At the ML-RPBE level, Mg₃WP₄ (11-1) (#15) shows a CO adsorption energy (RPBE) of -0.65 eV. According to an ML model of the study of adsorption in HSE06+D4 (starting from r2SCAN's structures), the (101) surface of Li2CuFeO4 (I-4m2) has an adsorption energy E_ads of OH calculated using HSE06 with the D4 dispersion correction of 0.95 eV. According to ML-DFT (r2SCAN), TiGeIn₂ (112) (#63) has a *CO adsorption energy ΔE from r2SCAN of -1.42 eV. At the ML model of the study of adsorption in HSE06 (starting from r2SCAN+rVV10's structures) level, Ag₂MgSiS₄ (010) (#7) shows an oxygen adsorption energy calculated with the HSE06 hybrid functional of 1.55 eV.